Properties predicted by machine learning for possibly hypothetical materials (not simulated directly).

Ca3Mg7Ir4 (space group C2/m), (11-2) surface by ML-LDA -> surface energy 1.1 J/m²
La2Y2Zn3Ge3Ru2Au2 (space group P-42m), (101) surface by ML-r²SCAN -> surface energy 1.2 J/m²
CsLaTeS (space group R3m), (0001) slab by ML-r²SCAN -> surface energy 0.4 J/m²
Sr3CGe (space group Pnma), (001) surface by ML-r2SCAN+rVV10 -> surface energy 0.6 J/m²
Mg3In2Se6 (space group R3), (0001) slab by ML-r2SCAN+rVV10 -> surface energy 0.5 J/m²
RbInH4 (space group I41/a), (101) slab by ML-r²SCAN -> surface energy 0.1 J/m²
Zn2Ga3CrO8 (space group R-3m), (10-11) slab by ML-r2SCAN+U -> surface energy 1.7 J/m²
AgPS2 (space group Pmc21), (100) slab by ML-r2SCAN+rVV10 -> surface energy 0.3 J/m²
NbMoGeMg3 (space group P4mm), (100) surface by ML-r²SCAN -> surface energy 1.4 J/m²
Au5W4As (space group R-3m), (10-11) surface by ML-r²SCAN -> surface energy 1.3 J/m²
LaMg5Sb4 (space group P-3m1), (10-12) surface by ML-r²SCAN -> surface energy 0.5 J/m²
HgAl4As4Se (space group R3m), (11-20) slab by ML-r²SCAN -> surface energy 0.7 J/m²
Y8RuPd2 (space group C2/m), (10-1) slab by ML-r²SCAN -> surface energy 1.1 J/m²
ZrPtO4 (space group Cmmm), (131) slab by ML-r²SCAN -> surface energy 1.5 J/m²
Ti3Mo (space group P21/m), (001) slab by ML-r²SCAN -> surface energy 1.8 J/m²
H4Si3O4 (space group P21), (001) surface by ML-r²SCAN -> surface energy 0.1 J/m²